A fitted model's guesses for possibly hypothetical materials.

melt-quenched amorphous SiC:H (17 at.% Si, 41 at.% C and 42 at.% H, mass density 2.229 g cm⁻³)
functional: ML-r2SCAN+rVV10
remark: a learned potential made the glass
formation energy: 0.06 eV/atom

melt-quenched amorphous Si$_{17.4}$Nb$_{13.7}$O$_{68.9}$
functional: ML-r2SCAN+rVV10
remark: a learned potential made the glass
formation energy: -2.89 eV/atom